Machine-learning estimates, not calculations

formula; symmetry; system; theory; remark; result
wurtzite AlN; P63mc; interstitial vanadium (V, which isn't a vacancy) next to interstitial vanadium (V, which isn't a vacancy); ML-estimated HSE06; shallow levels aren't counted; charge-state transition level (+2/+1) referenced to the VBM 3.57 eV
rutile GeO2; -; C substituting O and migrating via a O vacancy in charge state -2; ML-r2SCAN; -; long-range migration barrier 3.61 eV
α-Al2O3; -; nearest-neighbor pair of a N atom occupying an O site and Fe replacing an Al atom; ML-estimated HSE06; shallow levels aren't counted; transition level for +3/+2 relative to the VBM 0.92 eV
monoclinic HfO2; -; single I atom replacing O and N on the O sublattice on neighbouring sites; ML-HSE06; shallow levels aren't counted; energy of the +2/0 transition below the conduction band bottom 3.6 eV